Rough figures, taken from calculations and perturbed at random.

The approximate DFT-r2SCAN highest solute-jump saddle-point energy Esp for Re migration by the vacancy mechanism in Co (P63/mmc, hcp, on Co's site, paired with a vacancy of Co) is about 0.6 eV.
Approximate DFT-r2SCAN puts the highest solute-jump saddle-point energy Esp for diffusion of Si-site Sb via Si vacancies in CSi (F-43m, 3C, +1 charge state, unpaired electrons: 2) at 5.2 eV.
Checked the approximate DFT-r2SCAN highest solute-jump saddle-point energy Esp for diffusion of O-site Cl via O vacancies in lithium tantalum oxide LiTaO3 (R3c, rhombohedral, +3 charge state) (remark: The guest and the vacancy have formal charges of one sign, so they may repel, and be kept together only by the definition) and got about 0.48 eV.
The highest solute-jump saddle-point energy Esp for diffusion of S-site Se via S vacancies in tungsten sulfide WS2 (P63/mmc, bulk 2H, neutral) (remark: At the highest saddle the closed shell isn't the lowest electronic state; If the spin changes on the way, to 2 unpaired electrons, the barrier in r2SCAN could be as low as 3.18 eV; If the spin changes on the way, to 2 unpaired electrons, the barrier in HSE06 could be as low as 3.23 eV), according to approximate DFT-r2SCAN, is 2.64 eV.
For the highest solute-jump saddle-point energy Esp of diffusion of Zn-site Li via Zn vacancies in zinc selenide ZnSe (-3 charge state) (remark: The guest and the vacancy have formal charges of one sign, so they may repel, and be kept together only by the definition), approximate DFT-HSE06 yields about 0.5 eV.
In the case of diffusion of Zr-site Ga via Zr vacancies in zirconium oxide ZrO2 (P21/c, monoclinic, -5 charge state) (remark: The guest and the vacancy have formal charges of one sign, so they may repel, and be kept together only by the definition), the highest solute-jump saddle-point energy Esp from approximate DFT-r2SCAN is 1.38 eV.
Evaluating the highest solute-jump saddle-point energy Esp for diffusion of O-site C via O vacancies in aluminum oxide Al2O3 (C2/m, θ-phase, -2 charge state) (remark: At the highest saddle the closed shell isn't the lowest electronic state) with approximate DFT-HSE06 gives about 3.14 eV.
System: diffusion of Al-site Sc via Al vacancies in aluminum oxide Al2O3 (C2/m, θ-phase, -3 charge state); functional: approximate DFT-HSE06; highest solute-jump saddle-point energy Esp: 1.9 eV.
The approximate DFT-HSE06 functional places the highest solute-jump saddle-point energy Esp for diffusion of O-site C via O vacancies in titanium oxide TiO2 (I41/amd, anatase, neutral) at 0.94 eV.
Evaluating the highest solute-jump saddle-point energy Esp for Se migration by the vacancy mechanism in AlAs (F-43m, zinc-blende, on As's site, paired with a vacancy of As, charge -2) with approximate DFT-HSE06 gives about 2.14 eV.
The entry for diffusion of C-site Bi via C vacancies in C (Fd-3m, diamond-cubic, -1 charge state) (remark: r2SCAN's barrier changed by -0.99 eV from the smaller supercell to the larger, so it may not be converged in the cell's size) records the approximate DFT-HSE06 highest solute-jump saddle-point energy Esp as about 10.95 eV.
Entry for diffusion of Ge-site B via Ge vacancies in Ge (-1 charge state) (remark: At the lowest form or the saddle a carrier is only weakly bound, and spreads over much of the supercell): approximate DFT-r2SCAN highest solute-jump saddle-point energy Esp = 1.86 eV.
For diffusion of Y-site In via Y vacancies in FOY (R-3m, rhombohedral, -3 charge state), the highest solute-jump saddle-point energy Esp expected from approximate DFT-r2SCAN is 1.99 eV.
